About these data: all values are estimated by a machine-learned model of the named method and are neither calculated nor measured. Some random noise has been added.

For the neutral-pair binding energy for the nearest-neighbour pair of one Fe atom in place of a host Si atom and interstitial O in silicon, the ML-HSE06 value is 0.6 eV.
In the ML-r2SCAN+rVV10 description of Zn(0001) deposited over 1.2e15 S atoms per square centimetre on CrB-type NbB(111) (remark: this method has passed no lab check, and failed one on pairs that react), the work of separation is about 1.0 J/m2.
Note that the ML-HSE06 pairing energy (isolated neutral defects minus neutral pair, positive if bound) for a single Al atom replacing Ge with the Re-on-Ge substitution as its nearest neighbour in germanium is -0.2 eV.
With the ML-r2SCAN functional, the segregation energy (energy change on moving the dopant from inside the semiconductor to its most stable interface site) for a single Te atom replacing Si at the boundary between Si(001) and a film of AuSn (relaxed from COD 1510301) (remark: an idealized interface) works out to about -2.1 eV.
At the ML-HSE06 level, the defect-defect binding energy for Mo occupying one Ce site and interstitial Ti in adjacent positions in the fluorite CeO2 lattice (remark: all defects neutral) is 1.6 eV.
Based on ML-r2SCAN+rVV10, the relaxed separation energy per unit area for the CuAu(101)/cuprite-type Cu2O(111) junction incorporating an amount of H equivalent to 0.38 ML (remark: this method failed a lab check: a work of adhesion's change between two substrates) is estimated at about 1.3 J/m2.
Note on a cluster of one Bi and three Sb substituted next to a vacancy in Si (remark: all defects neutral): total vacancy-dopant binding energy with ML-HSE06 is about 6.5 eV.
For substitutional Mg on the Ge site located at the Ge(111)/PdGe boundary (remark: an idealized interface), the interfacial segregation energy expected from ML-r2SCAN is -2.5 eV.
For the binding energy (separated minus paired, all defects neutral) for Bi at a site normally held by O directly beside one vanadium atom in place of a host Zr atom in ZrO2, the ML-HSE06 value is about 4.87 eV.
Entry for the complex formed when an extra Zr atom between lattice sites joins the vacancy-dopant cluster C2V in Si: ML-HSE06 capture energy (drop in energy on adding one neutral interstitial to the neutral cluster) = about 5.0 eV.
Result for Nb(110) on TiO2-ended cubic perovskite-type BaTiO3(001) with an amount of N equivalent to 1 ML between them (remark: not checked against measurements), ML-r2SCAN level, interfacial work of separation: about 0.70 J/m².
For Ba(110) on Y-ended YB2(11-21) (aluminium diboride structure) with 4.2 C atoms per square nanometre where the two meet (remark: this method has passed no lab check, and failed one on pairs that react), we find the ML-r2SCAN+rVV10 separation energy per unit area (after relaxation, impurity kept on the side that minimizes the energy) to be about 1.5 J/m².
For the separation energy per unit area (after relaxation, impurity kept on the side that minimizes the energy) for Cr(110) on B-type pentoxide-type Ta2O5(111) with H at 10.0 atoms per nm² where the two meet (remark: not checked against measurements), the ML-r2SCAN value is 0.5 J/m².
